# Values estimated by a neural network for known or invented materials (not simulated directly)

According to ML-DFT-r2SCAN, La2MgIrO6 (P21/c) has a hole mass of 4.7 m_e.

At the ML-DFT-r2SCAN level, Cs4Li2LuTlF12 (P-1) shows a hole mass of 17.4 m_e.

At the ML-r²SCAN+rVV10 level, C14H18N4O4Te2 (P-1) shows a hole mass of 4.2 m_e.

According to ML-r²SCAN+rVV10, vacancy-ordered double perovskite cesium titanium bromide has a hole mass of 1.74 m_e.

According to ML-r²SCAN+rVV10, Fe(C2H2N9)2·4H2O (P21/c) has a hole mass of 13.0 m_e.

According to ML-DFT-r2SCAN, Bi₂CuAlTe₅ (Cmc2₁) has a hole mass of 0.58 m_e.

At the ML-DFT-r2SCAN level, AgLaO₂ (Pm) shows a hole mass of 1.87 m_e.

According to ML-DFT-HSE06, N₁₂H₃₆Br₂P₄Te (I4̄2m) has a hole mass of 8.0 m_e.

According to ML-DFT-r2SCAN, Cs₂Sr(NO₃)₂Cl₂ (I4₁/amd) has a hole mass of 6.1 m_e.

According to ML-DFT-r2SCAN, Na₄Ca₂GeSe₂ (P3̄m1) has a hole mass of 0.97 m_e.

At the ML-r²SCAN+rVV10 level, C₆H₇BrO₃ (P2₁2₁2₁) shows a hole mass of 7.6 m_e.

At the ML-DFT-r2SCAN level, GdV2Bi4PbIO13 (P21/c) shows a hole mass of 3.16 m_e.

According to ML-DFT-r2SCAN, Ge₂O₅ (Pmmn) has a hole mass of 3.4 m_e.

According to ML-DFT-r2SCAN, KSrCoH₆ (F4̄3m) has a hole mass of 48 m_e.

According to ML-r²SCAN+rVV10, SrGeAs₂ (I4̄2d) has a hole mass of 0.266 m_e.

At the ML-r²SCAN+rVV10 level, Rb₂LaScTe₄ (P2/m) shows a hole mass of 0.59 m_e.

At the ML-DFT-r2SCAN level, PaReH₆ (R3̄m) shows a hole mass of 1.58 m_e.

According to ML-DFT-r2SCAN, Li₄MgSeO₆ (C2) has a hole mass of 2.87 m_e.

At the ML-DFT-r2SCAN level, SrSc₂IrO₆ (R3) shows a hole mass of 6.8 m_e.

At the ML-r²SCAN+U level, NiMnAl₂O₆ (P1̄) shows a hole mass of 4.5 m_e.

At the ML-r²SCAN+U level, CrNbO5 (C2) shows a hole mass of 5.5 m_e.

According to ML-DFT-r2SCAN, Na2PdO2 (Immm) has a hole mass of 2.74 m_e.

According to ML-DFT-r2SCAN, BaVAsO₆ (P312) has a hole mass of 2.60 m_e.

According to ML-r²SCAN+rVV10, ordered RbYZn₀.₂₅Hg₀.₇₅Te₃ (Cmcm) has a hole mass of 0.57 m_e.

According to an ML model of a calculation of effective masses (r²SCAN on HSE06's structure, without spin-orbit coupling), NaGaO2 (I-42d) has a mean hole mass of 2.64 mₑ.

At the ML-r²SCAN+U level, MnCoNi6O8 (I4mm) shows a hole mass of 2.59 m_e.

According to ML-DFT-r2SCAN, K6ScBi4RhO12 (P-4) has a hole mass of 11.0 m_e.

According to ML-r²SCAN+rVV10, Ag₂Pb₂TeS₆ (C2/m) has a hole mass of 0.42 m_e.

According to ML-r²SCAN+rVV10, ordered FrZn₀.₅Cd₀.₅GaSe₂ (Cmme) has a hole mass of 0.70 m_e.

At the ML-r²SCAN+U level, Ca₄CoNbO₈ (Cmmm) shows a hole mass of 3.4 m_e.

At the ML-r²SCAN+rVV10 level, Cs₂PbBr₆ (Fm3̄m) shows a hole mass of 1.74 m_e.

According to ML-r²SCAN+rVV10, Rb₂CoCrS₄ (Fddd) has a hole mass of 2.93 m_e.